Estimates for ideal, clean interfaces

TiB2 (0001)/TiIr3 (110) interface by estimated r2SCAN+rVV10 => ideal work of separation 6.6 J m-2